Calculated results with some random noise added

Task: estimate the approximate HSE06 result for As on interstitial sites carrying total charge +5 in SnO2 (rutile).
Answer: migration barrier (along [0 0 1]) 1.02 eV

Q: What does approximate HSE06 give for a nearest-neighbor pair of a fluorine interstitial and interstitial fluorine in alpha-CaF2 (remark: the host may rearrange around F_i(+1))?
A: The complex binding energy, F_i(0) + F_i(+1) → F_i–F_i(+1) is 0.71 eV.